Mn5Cu2 [C2/c] by ML-r²SCAN → least unscreened plasma energy over polarisations 1.79 eV